Machine-learning estimates, not calculations

When the nearest-neighbour pair of O at a site normally held by S and the Hf-on-Mo substitution in bulk 2H-MoS2 is calculated with ML-estimated HSE06 (remark: shallow levels aren't counted), the -1/-2 thermodynamic level (from VBM) is 0.67 eV.
We ran ML-HSE06 on iron in place of one gallium atom paired with tungsten on the gallium site in wurtzite GaN (remark: shallow levels aren't counted) and found that its transition level below conduction band (+2/+1) is 1.36 eV.
When As on B's site next to Zn on B's site in BN in F-43m is calculated with ML-HSE06 (remark: shallow levels aren't counted), the +1/-1 level, VBM-referenced is 4.34 eV.
When the first-neighbour pair formed by F on the O sublattice and Fe at an interstitial site in c-In2O3 is calculated with surrogate HSE06, the binding energy of the complex formed via F_O(+1) + Fe_i(0) → F_O–Fe_i(+1) is 0.14 eV.